| Crystal | Symmetry | Theory | Remark | Result |
|---|---|---|---|---|
| cubic ZrCoBi (110)/Tm2TeO6 (010) (Cmce) | - | ML-r²SCAN+rVV10 with HSE06 band edges | 4f levels left out | valence-band edge of ZrCoBi above that of Tm2TeO6 2.95 eV |
| Li3Tl2Br5 | C2/m | ML-r²SCAN+rVV10 | - | effective mass of holes 0.99 m0 |